# Estimates from a network trained on simulations for possibly hypothetical materials

At the ML-r2SCAN+rVV10 with HSE06 band edges level, Pm-3m ZrRu(100) on P-43m Cu3NbSe4(100) (remark: this method failed a lab check) shows a Schottky barrier height for holes of 1.40 eV.
According to ML-r2SCAN+rVV10 with HSE06 band edges, P-3m1 PtSe2(0001) on Fm-3m NaI(100) (remark: this method failed a lab check) has a Schottky barrier height for holes of 1.37 eV.
According to ML-r2SCAN+rVV10 with HSE06 band edges, the Pt<sub>3</sub>Te<sub>4</sub> (0001) [R-3m]/AlGaO<sub>3</sub> (0001) [P6<sub>3</sub>/mmc] interface (remark: this method failed a lab check) has a Schottky barrier height for holes of 3.70 eV.
According to ML-r2SCAN+rVV10 with HSE06 band edges, P63/mmc TaS2(0001) on R-3m RbSmSe2(10-14) (remark: this method failed a lab check; 4f levels left out) has a Schottky barrier height for holes of 0.09 eV.
According to ML-r2SCAN+rVV10 with HSE06 band edges, Pm-3m MgAu(111) on P212121 BaGeO3(001) (remark: this method failed a lab check) has a Schottky barrier height for holes of 4.85 eV.
At the ML-r2SCAN+rVV10 with HSE06 band edges level, R-3c Ti2O3(0001) on Fm-3m SnTe(100) (remark: this method failed a lab check) shows a Schottky barrier height for holes of 0.16 eV.
At the ML-r2SCAN+rVV10 with HSE06 band edges level, Cmcm ScGe2(010) on Fm-3m KI(100) (remark: this method failed a lab check) shows a Schottky barrier height for holes of 3.33 eV.
According to ML-r2SCAN+rVV10 with HSE06 band edges, Pnma TiSi(210) on P4/mmm TlAlF4(001) (remark: this method failed a lab check) has a Schottky barrier height for holes of 3.24 eV.
At the ML-r2SCAN+rVV10 with HSE06 band edges level, the Ag (100) [Fm-3m]/ScTaO<sub>4</sub> (110) [P2/c] interface, coincidence cell 3 (remark: this method failed a lab check) shows a Schottky barrier height for holes of 4.08 eV.
According to ML-r2SCAN+rVV10 with HSE06 band edges, the Co (110) [Fm-3m]/CdSe (110) [F-43m] interface (remark: this method failed a lab check) has a Schottky barrier height for holes of 1.63 eV.
According to ML-r2SCAN+rVV10 with HSE06 band edges, the Nb<sub>5</sub>Si<sub>3</sub> (100) [I4/mcm]/AlInAs<sub>2</sub> (100) [P-4m2] [zincblende (110)] interface (remark: this method failed a lab check) has a Schottky barrier height for holes of 0.80 eV.
According to ML-r2SCAN+rVV10 with HSE06 band edges, the Bi (0001) [R-3m]/SrIn<sub>2</sub>P<sub>2</sub> (0001) [P6<sub>3</sub>/mmc] interface, coincidence cell 2 (remark: this method failed a lab check) has a Schottky barrier height for holes of 0.12 eV.
According to ML-r2SCAN+rVV10 with HSE06 band edges, the Mo (111) [Im-3m]/MgV<sub>2</sub>O<sub>6</sub> (001) [C2/m] interface (remark: this method failed a lab check) has a Schottky barrier height for holes of 3.42 eV.
At the ML-r2SCAN+rVV10 with HSE06 band edges level, the LaB<sub>6</sub> (111) [Pm-3m]/Y<sub>2</sub>SiO<sub>5</sub> (11-1) [C2/c] interface (remark: this method failed a lab check) shows a Schottky barrier height for holes of 4.48 eV.
At the ML-r2SCAN+rVV10 with HSE06 band edges level, the Ho (10-10) [P6<sub>3</sub>/mmc]/InAs (110) [F-43m] interface (remark: this method failed a lab check; 4f levels left out) shows a Schottky barrier height for holes of 0.65 eV.
At the ML-r2SCAN+rVV10 with HSE06 band edges level, the Mo<sub>5</sub>Si<sub>3</sub> (110) [I4/mcm]/AlGaAs<sub>2</sub> (112) [P-4m2] [zincblende (110)] interface (remark: this method failed a lab check) shows a Schottky barrier height for holes of 0.93 eV.
According to ML-r2SCAN+rVV10 with HSE06 band edges, the Al (110) [Fm-3m]/Sn<sub>2</sub>S<sub>3</sub> (001) [Pnma] interface (remark: this method failed a lab check) has a Schottky barrier height for holes of 0.86 eV.
According to ML-r2SCAN+rVV10 with HSE06 band edges, R-3c Ni3C(01-12) on Pnma LaRhO3(110) (remark: this method failed a lab check) has a Schottky barrier height for holes of 1.22 eV.
At the ML-r2SCAN+rVV10 with HSE06 band edges level, Pnma TiSi(001) on F-43m AlSb(100) (remark: this method failed a lab check) shows a Schottky barrier height for holes of 0.46 eV.
According to ML-r2SCAN+rVV10 with HSE06 band edges, the Ta (100) [Im-3m]/Cd<sub>2</sub>GeAs<sub>4</sub> (001) [Pnma] interface (remark: this method failed a lab check) has a Schottky barrier height for holes of 0.20 eV.
At the ML-r2SCAN+rVV10 with HSE06 band edges level, the WN (10-12) [P-6m2]/CdZnTe<sub>2</sub> (001) [P-4m2] [zincblende (100)] interface (remark: this method failed a lab check) shows a Schottky barrier height for holes of 0.85 eV.
At the ML-r2SCAN+rVV10 with HSE06 band edges level, the TaN (10-10) [P-6m2]/InTaO<sub>4</sub> (110) [P2/c] interface (remark: this method failed a lab check) shows a Schottky barrier height for holes of 3.38 eV.
At the ML-r2SCAN+rVV10 with HSE06 band edges level, the Pd<sub>2</sub>B (101) [Pnnm]/SnO<sub>2</sub> (110) [P4<sub>2</sub>/mnm] interface (remark: this method failed a lab check) shows a Schottky barrier height for holes of 2.91 eV.
According to ML-r2SCAN+rVV10 with HSE06 band edges, P63/mcm Hf5Si3(0001) on Cmcm BaPdS2(110) (remark: this method failed a lab check) has a Schottky barrier height for holes of 1.15 eV.
At the ML-r2SCAN+rVV10 with HSE06 band edges level, P63/mmc Nb2GaC(0001) on Pm-3m Ca3PN(110) (remark: this method failed a lab check) shows a Schottky barrier height for holes of 0.41 eV.
According to ML-r2SCAN+rVV10 with HSE06 band edges, the Mo<sub>2</sub>N (001) [I4<sub>1</sub>/amd]/HfO<sub>2</sub> (100) [P4<sub>2</sub>/nmc] interface (remark: this method failed a lab check) has a Schottky barrier height for holes of 4.21 eV.
According to ML-r2SCAN+rVV10 with HSE06 band edges, the ZrSi<sub>2</sub> (010) [Cmcm]/MgAl<sub>2</sub>C<sub>2</sub> (0001) [P-3m1] interface (remark: this method failed a lab check) has a Schottky barrier height for holes of 1.00 eV.
At the ML-r2SCAN+rVV10 with HSE06 band edges level, the NbB (111) [Cmcm]/ZrS<sub>2</sub> (0001) [P-3m1] interface (remark: this method failed a lab check) shows a Schottky barrier height for holes of 1.42 eV.
At the ML-r2SCAN+rVV10 with HSE06 band edges level, the ZrGe (110) [Pnma]/AuI (001) [P4<sub>2</sub>/ncm] interface (remark: this method failed a lab check) shows a Schottky barrier height for holes of 0.94 eV.
According to ML-r2SCAN+rVV10 with HSE06 band edges, the ZrTe<sub>2</sub> (0001) [P-3m1]/Ba<sub>3</sub>P<sub>4</sub> (100) [Fdd2] interface (remark: this method failed a lab check) has a Schottky barrier height for holes of 0.45 eV.
According to ML-r2SCAN+rVV10 with HSE06 band edges, the HfB<sub>2</sub> (11-20) [P6/mmm]/Cu<sub>2</sub>HgGeS<sub>4</sub> (110) [I-42m] interface (remark: this method failed a lab check) has a Schottky barrier height for holes of 0.73 eV.
According to ML-r2SCAN+rVV10 with HSE06 band edges, the Ti (10-10) [P6<sub>3</sub>/mmc]/GeAsSe (001) [Pnna] interface (remark: this method failed a lab check) has a Schottky barrier height for holes of 0.93 eV.